- amorphous Se93Sb7: ML-r2SCAN+rVV10 (remark: a learned potential made the glass) modulus of elasticity 12.5 GPa